Properties predicted by machine learning for possibly hypothetical materials (not first-principles results):

[ML-HSE06 on a learned potential's paths] stannite Cu₂CoGeSe₄, Cu vacancy migration, ion charge: 1, path: the easiest: migration energy barrier = 0.87 eV
[ML-r²SCAN on a learned potential's paths] BaLa3Mg4 (Pmmm), Ba migration by the interstitial mechanism, path: the easiest: migration energy barrier = 0.22 eV
[ML-r²SCAN on a learned potential's paths] Sr₄HfTi₃O₁₂ (#107), O vacancy migration, ion charge: -2, path: the easiest: migration energy barrier = 0.56 eV
[ML-r²SCAN on a learned potential's paths] NaPbScO4 (Pmc21), Na migration by the vacancy mechanism, charge: 1, path: the easiest: migration energy barrier = 0.81 eV
[ML-r²SCAN on a learned potential's paths] GeSi₄C₅ (#82), Si diffusing interstitially, ion charge: 2, path: the easiest: migration energy barrier = 1.21 eV
[ML-r²SCAN on a learned potential's paths] ScO (#187), O vacancy migration, path: the easiest: migration energy barrier = 2.47 eV
[ML-r²SCAN on a learned potential's paths] SrNi2Al9 (P6/mmm), Al migration by the interstitial mechanism, path: the easiest: migration energy barrier = 0.55 eV
[ML-HSE06 on a learned potential's paths] In₃Cu₃Te₃SO₂ (#2), Te vacancy migration, ion charge: 2, path: the easiest: migration energy barrier = 0.84 eV
[ML-r²SCAN on a learned potential's paths] Ca₃PtO₆ (#148), O vacancy migration, ion charge: -2, path: the easiest: migration energy barrier = 1.12 eV
[ML-r²SCAN on a learned potential's paths] TaN (#2), N vacancy migration, path: the easiest: migration energy barrier = 3.43 eV
[ML-r²SCAN on a learned potential's paths] Nb₅Ni₂B₆Au₂ (#63), B vacancy migration, path: the easiest: migration energy barrier = 1.90 eV
[ML-HSE06 on a learned potential's paths] La3GaO6 (Cmc21), La migration by the vacancy mechanism, charge: 3, path: the easiest: migration energy barrier = 1.70 eV
[ML-HSE06 on a learned potential's paths] SiO₂ (#136), O diffusing interstitially, path: the easiest: migration energy barrier = 0.44 eV
[ML-HSE06 on a learned potential's paths] CuWNO₆ (#2), W diffusing interstitially, ion charge: 2, path: the easiest: migration energy barrier = 1.46 eV
[ML-r²SCAN on a learned potential's paths] MgInMoO4 (Imma), O migration by the vacancy mechanism, charge: -2, path: the easiest: migration energy barrier = 1.15 eV
[ML-HSE06 on a learned potential's paths] spinel MgMn₂O₄ (#141), O diffusing interstitially, ion charge: 1, path: the easiest: migration energy barrier = 0.66 eV
[ML-r²SCAN on a learned potential's paths] Mo₅S₈ (#58), S vacancy migration, ion charge: -2, path: the easiest: migration energy barrier = 1.53 eV
[ML-r²SCAN+rVV10 on a learned potential's paths] Sr₅Sn₂As₆ (#55), Sr diffusing interstitially, ion charge: 2, path: the easiest: migration energy barrier = 0.83 eV
[ML-r²SCAN on a learned potential's paths] Hf₂Mo₂N (#123), Hf vacancy migration, path: the easiest: migration energy barrier = 1.92 eV
[ML-r²SCAN+rVV10 on a learned potential's paths] SiS2 (I213), Si migration by the interstitial mechanism, charge: 2, path: the easiest: migration energy barrier = 0.82 eV
[ML-r²SCAN on a learned potential's paths] AcGa₂ (#191), Ac diffusing interstitially, path: the easiest: migration energy barrier = 0.83 eV
[ML-HSE06 on a learned potential's paths] ZnZrN₂ (#33), Zn diffusing interstitially, ion charge: 2, path: the easiest: migration energy barrier = 0.43 eV
[ML-r²SCAN on a learned potential's paths] Sr2Sn (Fm-3m), Sr migration by the interstitial mechanism, charge: 2, path: the easiest: migration energy barrier = 0.56 eV
[ML-r²SCAN on a learned potential's paths] MoB2 (P63/mmc), B migration by the interstitial mechanism, path: the easiest: migration energy barrier = 1.31 eV